Estimated by a model fitted to DFT

According to surrogate hybrid DFT (HSE06), the (B_Hf + Ti_Hf) complex in m-HfO2 has an E_bind ((B_Hf-Ti_Hf)′′′ formed from B_Hf′′ + Ti_Hf′, energy cost of separating the pair) of 0.06 eV.
At the ML-hybrid DFT (HSE06) level, the (Al_Si + Co_i) complex in 4H-SiC shows an E_bind ((Al_Si-Co_i)× formed from Al_Si′ + Co_i•, energy cost of separating the pair) of 0.78 eV.
According to estimated hybrid DFT (HSE06), the (Cr_i + Cu_i) complex in GaN has an E_bind ((Cr_i-Cu_i)•• formed from Cr_i• + Cu_i•, energy cost of separating the pair) of 0.13 eV.
According to surrogate hybrid DFT (HSE06), the (P_O + N_i) complex in baddeleyite (ZrO2) has an E_bind ((P_O-N_i)′′′ formed from P_O′ + N_i′′, energy cost of separating the pair) of -0.2 eV.
At the ML-hybrid DFT (HSE06) level, the (Cu_i + Li_i) complex in Si shows an E_bind ((Cu_i-Li_i)•• formed from Cu_i• + Li_i•, energy cost of separating the pair) of -0.23 eV.